Properties predicted by machine learning

IrV/a-HfO2 gate stack by ML-r2SCAN (remark: a learned potential made the glass) → W_sep (unrelaxed) 3.16 J/m^2
La3Au/a-HfSiO4 gate stack by ML-r2SCAN (remark: a learned potential made the glass) → W_sep (unrelaxed) 2.68 J/m^2
Cu3Ca on amorphous ZrO2 by ML-r2SCAN (remark: a learned potential made the glass) → W_sep (unrelaxed) 2.41 J/m^2
largely disordered BaTa on amorphous SiO2 by ML-r2SCAN (remark: a learned potential made the glass) → W_sep (unrelaxed) 2.96 J/m^2
largely disordered Y3Ru/a-ZrO2 gate stack by ML-r2SCAN (remark: a learned potential made the glass) → W_sep (unrelaxed) 4.76 J/m^2
TiSr on amorphous HfO2 by ML-r2SCAN (remark: a learned potential made the glass) → W_sep (unrelaxed) 2.84 J/m^2
AuCa/a-HfO2 gate stack, with 4.5 O/nm² at the interface by ML-r2SCAN (remark: a learned potential made the glass) → W_sep (unrelaxed) 3.08 J/m^2
crystalline MoSc/a-ZrO2 gate stack by ML-r2SCAN (remark: a learned potential made the glass) → W_sep (unrelaxed) 4.64 J/m^2
Be3Co/a-SiO2 gate stack by ML-r2SCAN (remark: a learned potential made the glass) → W_sep (unrelaxed) 2.03 J/m^2
crystalline Al3Re/a-HfSiO4 gate stack, with 2 O/nm² at the interface by ML-r2SCAN (remark: a learned potential made the glass) → W_sep (unrelaxed) 1.68 J/m^2
Ti3Ni/a-ZrO2 gate stack by ML-r2SCAN (remark: a learned potential made the glass) → W_sep (unrelaxed) 4.27 J/m^2
crystalline MgN/a-HfO2 gate stack, with 4.5 O/nm² at the interface by ML-r2SCAN (remark: a learned potential made the glass) → W_sep (unrelaxed) 4.07 J/m^2
AgRe on amorphous SiO2 by ML-r2SCAN (remark: a learned potential made the glass) → W_sep (unrelaxed) 0.28 J/m^2
crystalline HfC on amorphous HfSiO4 with 2 O/nm² between them by ML-r2SCAN (remark: a learned potential made the glass) → W_sep (unrelaxed) 2.09 J/m^2
largely disordered BeTa/a-ZrO2 gate stack, with 2 O/nm² at the interface by ML-r2SCAN (remark: a learned potential made the glass) → W_sep (unrelaxed) 3.92 J/m^2
crystalline PtZr/a-Al2O3 gate stack by ML-r2SCAN (remark: a learned potential made the glass) → W_sep (unrelaxed) 3.40 J/m^2
TaTi on amorphous HfO2 by ML-r2SCAN (remark: a learned potential made the glass) → W_sep (unrelaxed) 3.83 J/m^2
crystalline Zr3NbN4/a-HfO2 gate stack, with 4.5 O/nm² at the interface by ML-r2SCAN (remark: a learned potential made the glass) → W_sep (unrelaxed) 4.97 J/m^2
PbNi/a-Al2O3 gate stack by ML-r2SCAN (remark: a learned potential made the glass) → W_sep (unrelaxed) 0.19 J/m^2
TcSi/a-HfO2 gate stack by ML-r2SCAN (remark: a learned potential made the glass) → W_sep (unrelaxed) 1.53 J/m^2
FeOs/a-Al2O3 gate stack by ML-r2SCAN (remark: a learned potential made the glass) → W_sep (unrelaxed) 1.77 J/m^2
Zr3Cu/a-ZrO2 gate stack by ML-r2SCAN (remark: a learned potential made the glass) → W_sep (unrelaxed) 3.97 J/m^2
crystalline Ta3Nb/a-HfO2 gate stack by ML-r2SCAN (remark: a learned potential made the glass) → W_sep (unrelaxed) 3.24 J/m^2
Mo3Y on amorphous HfO2 by ML-r2SCAN (remark: a learned potential made the glass) → W_sep (unrelaxed) 3.18 J/m^2